A fitted model's guesses for real and hypothetical materials

Calculations on TeS2 in P21 with ML-r2SCAN+rVV10 yield a high-frequency edge of the phonon DOS of 443 cm⁻¹.
With ML-r2SCAN+rVV10, we obtain for CsLiCl₂ in C2/c a high-frequency edge of the phonon DOS of 445 cm⁻¹.
With ML-DFT-r2SCAN, we obtain for NaZn(HSeO3)2Br in P2/c a high-frequency edge of the phonon DOS of 3313 cm⁻¹.
With ML-r2SCAN+rVV10, we obtain for K3AgSn4O10 in P21 a high-frequency edge of the phonon DOS of 723 cm⁻¹.
Calculations on Sc₂Pd₂₁P₆ in Fm3̄m with ML-DFT-r2SCAN yield a high-frequency edge of the phonon DOS of 370 cm⁻¹.
Calculations on Cu2ZnSnSeS3 in P1 with ML-DFT-r2SCAN yield a high-frequency edge of the phonon DOS of 344 cm⁻¹.
With ML-DFT-r2SCAN, we obtain for BaGeSiO5 in C2/c a high-frequency edge of the phonon DOS of 1037 cm⁻¹.
With ML-DFT-r2SCAN, we obtain for Ag₂CaGeO₄ in I4̄ a high-frequency edge of the phonon DOS of 764 cm⁻¹.
Calculations on CdAl₂SiP₄ in I4̄2m with ML-r2SCAN+rVV10 yield a high-frequency edge of the phonon DOS of 521 cm⁻¹.
Calculations on Cs₃Pt₂H₉ in P6₃/mmc with ML-DFT-r2SCAN yield a high-frequency edge of the phonon DOS of 2198 cm⁻¹.
With ML-r2SCAN+U, we obtain for CaCuAs₂O₇ in P2₁/c a high-frequency edge of the phonon DOS of 949 cm⁻¹.
With ML-r2SCAN+rVV10, we obtain for SrCa₂S₃ in P3̄m1 a high-frequency edge of the phonon DOS of 336 cm⁻¹.
Calculations on CuZn(SO4)2 in P-1 with ML-r2SCAN+U yield a high-frequency edge of the phonon DOS of 1267 cm⁻¹.
Calculations on Ta₇Ag in Fm3̄m with ML-DFT-r2SCAN yield a high-frequency edge of the phonon DOS of 194 cm⁻¹.
With ML-r2SCAN+U+rVV10, we obtain for V₂I₃Br₃ in Pm a high-frequency edge of the phonon DOS of 288 cm⁻¹.
With ML-DFT-r2SCAN, we obtain for Na₃Ca₂NbAl₄O₁₂ in Cmc2₁ a high-frequency edge of the phonon DOS of 980 cm⁻¹.
Calculations on Co(AsO₄)F in C2/c with ML-r2SCAN+U yield a high-frequency edge of the phonon DOS of 957 cm⁻¹.
With ML-DFT-r2SCAN, we obtain for Ca₂PrSbO₆ in R3̄ a high-frequency edge of the phonon DOS of 721 cm⁻¹.
With ML-DFT-r2SCAN, we obtain for RuSeS in P1̄ a high-frequency edge of the phonon DOS of 419 cm⁻¹.
Calculations on K₂CaV₄O₁₂ in P4/nbm with ML-DFT-r2SCAN yield a high-frequency edge of the phonon DOS of 1040 cm⁻¹.
Calculations on MnIn₂HfO₆ in R3 with ML-r2SCAN+U yield a high-frequency edge of the phonon DOS of 665 cm⁻¹.
Calculations on Tl₂Ga₂PdSe₇ in Cmc2₁ with ML-r2SCAN+rVV10 yield a high-frequency edge of the phonon DOS of 280 cm⁻¹.
Calculations on Mg₃TeSe₂ in P1 with ML-r2SCAN+rVV10 yield a high-frequency edge of the phonon DOS of 335 cm⁻¹.
With ML-DFT-r2SCAN, we obtain for Hf6Mg2S5N6 in Pc a high-frequency edge of the phonon DOS of 729 cm⁻¹.